Approximate values: calculated results with some random noise added.

The value we adopt for the approximate hybrid DFT (HSE06) transition level below conduction band (+2/+1) of a defect pair of Si on the Ga site and Mn on the Ga site in gallium nitride is about 3.11 eV.
The short answer is that the approximate hybrid DFT (HSE06) transition level below conduction band (+1/0) for Al on the La site in hexagonal lanthanum oxide (P-3m1) is 4.94 eV.
For the transition level below conduction band (+3/+2) of P on Si's site next to a vacancy of C in 3C-SiC (F-43m), approximate hybrid DFT (HSE06) yields about 1.48 eV.
According to approximate hybrid DFT (HSE06), the transition level below conduction band (0/-2) for a defect pair of Si on the Al site and Mg on the Al site in alpha-alumina equals 0.91 eV.
For a defect pair of Nb on the Zr site and N on the O site in monoclinic zirconia, we find the approximate hybrid DFT (HSE06) transition level below conduction band (-1/-2) to be about 0.68 eV.
Going by approximate hybrid DFT (HSE06), the transition level below conduction band (0/-1) for Mg on Al's site next to Zr on Al's site in wurtzite AlN (P63mc) should be about 0.2 eV.
For a defect pair of Mg on the Al site and Hf on the Al site in aluminum nitride, the approximate hybrid DFT (HSE06) transition level below conduction band (+1/0) is 5.34 eV.
For a defect pair of Zr on the Hf site and W on the Hf site in monoclinic hafnium oxide (remark: some electrons of W_Hf–Zr_Hf(-3) may be the host's own), approximate hybrid DFT (HSE06) gives the transition level below conduction band (-1/-3) as 0.4 eV.
For the transition level below conduction band (-1/-2) for a defect pair of an Al-site vacancy and Ge on the Al site in aluminum nitride, the approximate hybrid DFT (HSE06) value is about 3.35 eV.
The short answer is that the approximate hybrid DFT (HSE06) transition level below conduction band (+1/0) for a defect pair of substitutional Sb and substitutional S in silicon is about 0.05 eV.
With exchange and correlation described by approximate hybrid DFT (HSE06), the transition level below conduction band (+2/0) for a defect pair of Sn on the Ga site and F on the O site in β-gallium oxide is about -0.1 eV.
The short answer is that the approximate hybrid DFT (HSE06) transition level below conduction band (+1/-1) for P on Si's site next to Zr on Si's site in alpha-quartz SiO2 (P3221) (remark: the host may rearrange around P_Si–Zr_Si(-1)) is 2.1 eV.
For reference, the approximate hybrid DFT (HSE06) transition level below conduction band (+2/+1) for a defect pair of an O-site vacancy and Al on the Si site in zircon-type hafnium silicate is 6.98 eV.
The transition level below conduction band (+1/0) obtained with approximate hybrid DFT (HSE06) for S on O's site next to interstitial F in α-quartz SiO2 (P3221) is about 6.11 eV.
The transition level below conduction band (-1/-2) that approximate hybrid DFT (HSE06) assigns to a defect pair of Ta on the Zr site and Mg on the Zr site in monoclinic zirconia (P21/c) is about 0.43 eV.
The approximate hybrid DFT (HSE06) transition level below conduction band (+1/0) for F on O's site next to F on O's site in monoclinic ZrO2 (P21/c) is about -0.28 eV.
